Learned estimates of DFT results for possibly hypothetical materials (not simulated directly).

ML-r²SCAN+rVV10 run on boron-nitrogen-hydrogen glass (76 at.% B, 5 at.% N and 19 at.% H, 1.426 g/cm3) (remark: a learned potential made the glass) finished: energy of formation from the elements = 0.10 eV atom⁻¹
ML-r2SCAN run on Fe0.67Co0.16Y0.12Si0.05 glass (remark: a learned potential made the glass) finished: energy of formation from the elements = 0.03 eV atom⁻¹